{"compound": "a-SiO2/(Sc,Ra)Ox/a-HfO2 (Sc:Ra = 50:50 in the interlayer)", "method": "ML-DFT-r2SCAN", "remark": "a learned potential made the glass; this method failed a lab check; the HfO2 is largely crystalline", "shift in threshold voltage [V]": -0.690}